Within ML-DFT-r2SCAN, the Zn$_{2}$HgSi$_{3}$P$_{6}$(100) surface (No. 33) is found to have a specific surface energy of 0.79 J/m².
the Bi$_{2}$SmAc$_{9}$O$_{18}$(001) surface (No. 4) was studied in ML-r2SCAN+rVV10, where its specific surface energy equals 0.84 J/m².
Within ML-DFT-r2SCAN, the (100) surface of Co5Ir (Amm2) is found to have a specific surface energy of 2.29 J/m².
Within ML-r2SCAN+rVV10, the ZnLu$_{2}$Se$_{4}$(110) surface (No. 74) is found to have a specific surface energy of 0.68 J/m².
Within ML-DFT-r2SCAN, the AlTi$_{5}$Sb$_{2}$(101) surface (No. 140) is found to have a specific surface energy of 1.66 J/m².
Within ML-DFT-r2SCAN, the (10-11) surface of Ca3Ni8Sn (R3m) is found to have a specific surface energy of 1.25 J/m².
the Zn$_{2}$MgO$_{3}$(110) surface (No. 36) was studied in ML-DFT-r2SCAN, where its specific surface energy equals 1.26 J/m².
the ZnBa$_{2}$TeO$_{6}$(01$\bar{1}$5) surface (No. 148) was studied in ML-DFT-r2SCAN, where its specific surface energy equals 1.06 J/m².
Within ML-r2SCAN+rVV10, the (110) surface of PbO2 (I4/mcm) is found to have a specific surface energy of 0.85 J/m².
Within ML-DFT-r2SCAN, the PdInZn$_{3}$Ti$_{9}$Zr$_{6}$(101) surface (No. 2) is found to have a specific surface energy of 1.88 J/m².
the Cd$_{6}$SbAs$_{3}$(100) surface (No. 206) was studied in ML-r2SCAN+rVV10, where its specific surface energy equals 0.58 J/m².
the Mo$_{3}$Zn$_{8}$NbN$_{9}$(112) surface (No. 25) was studied in ML-DFT-r2SCAN, where its specific surface energy equals 1.43 J/m².